Task: estimate the ML-r²SCAN result for CoGaTi<sub>3</sub>V<sub>3</sub> [Cmc2<sub>1</sub>].
Answer: bulk modulus B<sub>0</sub> 140 GPa